These calculated values have been blurred a little, so none is exact.

In approximate r²SCAN+rVV10 with HSE06 band edges, the conduction band discontinuity ΔE_c (positive if higher in HgCdO2) associated with C2/m HgCdO2(100) on Pnnm RuAs2(010) is -0.10 eV.
Note on P4/nmm PbBrF(001) on F-43m HfPdSn(100): conduction band discontinuity ΔE_c (positive if higher in PbBrF) with approximate r²SCAN+rVV10 with HSE06 band edges is about -0.88 eV.
Applied to a cubic ZrO2 (110)/cubic spinel ZnAl2S4 (110) stack, approximate r²SCAN+rVV10 with HSE06 band edges gives the conduction band discontinuity ΔE_c (positive if higher in ZrO2) as about 1.28 eV.
Result for a rhombohedral Ge4As2Te7 (0001)/cubic Mg3NF3 (100) stack, approximate r²SCAN+rVV10 with HSE06 band edges level, conduction band discontinuity ΔE_c (positive if higher in Ge4As2Te7): -3.51 eV.
For an orthorhombic Sb2S3 (100)/chalcopyrite MgGeP2 (001) stack, the conduction band discontinuity ΔE_c (positive if higher in Sb2S3) expected from approximate r²SCAN+rVV10 with HSE06 band edges is -0.31 eV.
The entry for an orthorhombic FeSe2 (101)/monoclinic Al2O3 (100) stack records the approximate r²SCAN+rVV10 with HSE06 band edges conduction band discontinuity ΔE_c (positive if higher in FeSe2) as -1.97 eV.
This section concerns a low-BaSi2O5 (100)/hexagonal MoSe2 (0001) stack, whose conduction band discontinuity ΔE_c (positive if higher in BaSi2O5) in approximate r²SCAN+rVV10 with HSE06 band edges is about 4.40 eV.
Method: approximate r²SCAN+rVV10 with HSE06 band edges; property: conduction band discontinuity ΔE_c (positive if higher in BaMg2As2); structure: a trigonal BaMg2As2 (0001)/tetragonal MgF2 (100) stack; value: about -1.5 eV.
Property: conduction band discontinuity ΔE_c (positive if higher in HfSe3); system: a monoclinic HfSe3 (001)/orthorhombic LaOS (201) stack; approximate r²SCAN+rVV10 with HSE06 band edges value: about -2.26 eV.
